Machine-learning estimates, not calculations

Compound  Symmetry  Case  Method  Remark  Result
beta-Ga2O3  C2/m  Ta substituting for Ga in the first coordination shell of interstitial Co  ML-predicted HSE06  shallow levels aren't counted  +3/+2 level, VBM-referenced 2.82 eV
α-Al2O3  -  Zn at a site normally held by Al in the first coordination shell of Ta on the Al sublattice  ML-HSE06  -  association energy for Ta_Al(0) + Zn_Al(-1) → Ta_Al–Zn_Al(-1) 0.19 eV
zinc-blende ZnTe  -  Y(Zn) diffusing via V(Zn) in the -1 charge state  estimated HSE06  -  long-range migration barrier 1.49 eV
monoclinic ZrO2  P21/c  N_O-P_O pair  surrogate HSE06  shallow levels aren't counted  transition level below conduction band (+6/+4) 3.61 eV
fluorite CaF2  -  yttrium atom occupying a calcium site paired with a V_Ca vacancy  ML-predicted HSE06  shallow levels aren't counted  0/-1 level relative to the VBM 1.51 eV
bixbyite In2O3  -  Ta_In–V_In pair, q = -1  ML-predicted HSE06  -  diffusion barrier 3.09 eV
InGaZnO4  P2/m  substitutional F on the O site with the Be_i defect as its nearest neighbour, an ordered alloy  estimated HSE06  -  binding energy (positive if they attract) (between neutral defects) -0.51 eV
monoclinic HfO2  -  As on O's site next to Y on Hf's site  ML-estimated HSE06  -  binding energy of the +1 complex 0.77 eV
molybdenite (MoS2)  P63/mmc  first-neighbour pair formed by Co at an interstitial site and the W_Mo substitutional defect  ML-HSE06  -  binding energy evaluated at the valence band's top -0.09 eV
rutile SnO2  -  complex of Al on the Sn site and a Be_Sn substitution  ML-estimated HSE06  shallow levels aren't counted  transition level above valence band (-2/-3) 2.15 eV
zinc-blende GaP  -  S on P's site next to interstitial Cl  surrogate HSE06  -  complex binding energy, S_P(+1) + Cl_i(-1) → S_P–Cl_i(0) 0.69 eV
3C-SiC  -  O on the C site paired with a F_i interstitial  ML-predicted HSE06  -  complex binding energy, O_C(+2) + F_i(-1) → O_C–F_i(+1) 2.79 eV
h-BN  -  Ag on the B site next to B replacing a N atom  surrogate HSE06  shallow levels aren't counted  thermodynamic +3/+2 level above the valence band 0.21 eV
wurtzite AlN  -  Ga_Al-Se_N pair  ML-HSE06  shallow levels aren't counted  +3/+1 level relative to the VBM 0.08 eV
BeO  P63mc  interstitial Ti diffusion, wurtzite, charge +2  ML-predicted r2SCAN  -  migration barrier 1.28 eV
beta-Si3N4  P63/m  Na_Si-Te_N pair  ML-HSE06  shallow levels aren't counted  +1/0 level below the conduction band minimum 4.57 eV
alpha-quartz SiO2  P3221  substitutional I on the O site with Ga occupying one Si site as its nearest neighbour  surrogate HSE06  shallow levels aren't counted  +3/+2 thermodynamic level (from VBM) 0.51 eV
wurtzite GaN  -  single Mg atom replacing Ga with the Si-on-N substitution as its nearest neighbour  estimated HSE06  -  binding energy (positive if they attract) (Fermi level at the valence band's top) 3.87 eV
antiferrodistortive SrTiO3  -  Mg on the Ti sublattice next to Ge substituting for Ti  ML-HSE06  -  pair binding energy for a Fermi level at mid-gap -0.07 eV
HfZrO4  Pc  Al on Zr's site next to I on O's site, an ordered alloy  surrogate HSE06  shallow levels aren't counted  location of ε(+2/0) above the valence band edge 1.43 eV
rutile TiO2  -  substitutional P on the Ti sublattice next to a missing Ti atom  estimated HSE06  -  binding energy of the pair in charge state +1 0.4 eV
germanium  -  Bi on Ge's site next to interstitial C  estimated HSE06  -  binding energy for E_F pinned at the valence band's top 0.19 eV
hafnon (HfSiO4)  -  interstitial N atom and La at a site normally held by Hf on neighbouring sites  ML-estimated HSE06  -  binding energy of the pair in charge state -3 -0.54 eV
silicon  -  interstitial Cu beside substitutional Au on the Si sublattice  estimated HSE06  -  charge-neutral pair binding energy 1.22 eV
diamond (C)  -  Bi-on-C substitution immediately neighbouring Sn at a site normally held by C  estimated HSE06  -  E_B (neutral) -1.32 eV
periclase (MgO)  -  C interstitial immediately neighbouring Sc occupying one Mg site  ML-predicted HSE06  shallow levels aren't counted  +1/0 level, VBM-referenced 3.95 eV
zinc-blende GaAs  -  Y atom occupying a Ga site beside a Mo_Ga substitution  ML-HSE06  -  pair binding energy at total charge +1 0.11 eV
α-SnO  -  complex of Li substituting for Sn and C at a site normally held by O at nearest-neighbour separation  ML-estimated HSE06  -  binding energy (positive if they attract) (C_O(+4) + Li_Sn(-1) → C_O–Li_Sn(+3)) 1.96 eV
rutile GeO2  -  Be_Ge-V_O pair  surrogate HSE06  shallow levels aren't counted  +2/+1 ionization level above the VBM 0.3 eV
wurtzite ZnO  P63mc  nearest-neighbour pair of a single Nb atom replacing Zn and Al occupying one Zn site  ML-HSE06  -  complex binding energy, Al_Zn(+1) + Nb_Zn(+1) → Al_Zn–Nb_Zn(+2) -0.5 eV
ceria (CeO2)  Fm-3m  Se_O-Si_O complex  ML-predicted HSE06  shallow levels aren't counted  ε(+8/+6) referenced to the valence band edge 0.64 eV
zinc-blende AlAs  -  interstitial P atoms in charge state -1  estimated r2SCAN  -  diffusion barrier 0.92 eV